In$_x$Ga$_{1-x}$Sb (x = 0.4375)/AlSb heterostructure on CdSe(110) by ML-HSE06+SOC -> estimated second layer's gap 1.42 eV